Predictions of a model fitted to DFT for possibly hypothetical materials (not calculations):

Al2ZnTe2S2 [P1] by ML-r2SCAN+rVV10 and r2SCAN -> longitudinal piezoelectric g constant maximised over direction 32 mV m/N